* Ca₂Nb₃ (space group I4/mmm): ML-DFT-PBEsol resistivity at 300 K 39 μΩ cm
* amorphous Mg29Si14Se44Te13: ML-DFT-r2SCAN (remark: a learned potential made the glass) static dielectric constant 10
* P-3m1 MgI2(0001) on F-43m InP(100): ML-r2SCAN+rVV10 with HSE06 band edges valence offset (film less substrate) -2.2 eV
* Al₅BaSc₄ (space group P4/mmm): ML-DFT-r2SCAN shear modulus 34 GPa